Calculated results with some random noise added

β-Ga2O3, Si on Ga's site next to a vacancy of O / approximate HSE06 (remark: Si_Ga–v_O(+3) has rearranged away from the named sites) / binding energy (positive if they attract) (Fermi level at the host's own trapped hole's level): -0.69 eV
monoclinic HfO2, complex of substitutional In on the Hf sublattice and a F atom at an interstitial site / approximate HSE06 (remark: In_Hf–F_i(0) can rearrange into a lower defect; the host may rearrange around In_Hf–F_i(0); In_Hf–F_i can rearrange into a lower defect; the host may rearrange around F_i(0); F_i can rearrange into a lower defect) / binding energy (positive if they attract) (between neutral defects): 1.76 eV
HfZrO4, interstitially diffusing C [-2], ordered ferroelectric / approximate r2SCAN / migration energy (along [1 0 0]): 1.57 eV
zinc-blende GaAs, Cr_int in the +1 charge state, unpaired electrons: 5 / approximate r2SCAN / migration barrier (in all three dimensions): 0.13 eV
ZrO2 in P21/c, tantalum migration by the vacancy mechanism, monoclinic, on Zr's site, paired with a vacancy of Zr, charge -3 / approximate HSE06 / migration barrier (along [0 0 1]): 3.04 eV
4H-SiC, Mg_Si-P_C complex / approximate HSE06 / +2/+1 level relative to the VBM: 0.23 eV
cubic Sc2O3 in Ia-3, N substituting for O / approximate HSE06 / transition level above valence band (+4/+2): 1.33 eV
wurtzite AlN in P63mc, Ca_Al-Ca_Al complex / approximate HSE06 / binding energy of the complex formed via Ca_Al(+1) + Ca_Al(+1) → Ca_Al–Ca_Al(+2): -0.16 eV
θ-Al2O3, Mg on Al's site next to a vacancy of Al / approximate HSE06 (remark: Mg_Al–v_Al(-3) may not be converged; Mg_Al–v_Al can rearrange into a lower defect) / transition level above valence band (-2/-3): 2.23 eV
wurtzite ZnO, substitutional Sn on the Zn site and substitutional Mg on the Zn site side by side / approximate HSE06 / transition level above valence band (+2/+1): 2.03 eV
diamond cubic Si in Fd-3m, platinum in place of one silicon atom paired with a carbon atom at an interstitial site / approximate HSE06 (remark: Pt_Si–C_i can rearrange into a lower defect) / binding energy for Pt_Si(-1) + C_i(0) → Pt_Si–C_i(-1): 1.47 eV
tetragonal GeO2, As on Ge's site next to a vacancy of Ge / approximate HSE06 (remark: the host may rearrange around As_Ge–v_Ge(0); As_Ge–v_Ge can rearrange into a lower defect) / thermodynamic 0/-2 level above the valence band: 1.42 eV
CaF2, interstitial Pt atom carrying total charge +2, fluorite-type / approximate r2SCAN / diffusion barrier (in all three dimensions): 2.14 eV
diamond-cubic Ge in Fd-3m, N replacing a Ge atom paired with Sn in place of one Ge atom / approximate HSE06 / complex binding energy with E_F at the conduction band's bottom: 0.39 eV
wurtzite GaN in P63mc, nearest-neighbour pair of Ca on the Ga sublattice and the Cd-on-Ga substitution / approximate HSE06 / fixed-charge binding energy for Ca_Ga(-1) + Cd_Ga(-1) → Ca_Ga–Cd_Ga(-2): -0.83 eV